SrCr3CuF18 in P-1, #2; ML-r2SCAN+U; mean electron mass: 18.3 m_e
TlB(SO4)2 in C2/m, #12; ML-r2SCAN; mean electron mass: 1.02 m_e